Estimated by a model fitted to DFT

crystal; system; theory; remark; result
zinc-blende gallium monoarsenide; complex of Ca on the Ga site and Ga on the As site; estimated HSE06 hybrid DFT; -; binding energy of the complex (p-type limit, EF = Ev, energy cost of separating the pair) 0.85 eV
wurtzite zinc monoxide; complex of In on the Zn site and a Zn self-interstitial; estimated HSE06 hybrid DFT; shallow levels aren't counted; transition level ε(+1/+3) measured down from the CBM 0.31 eV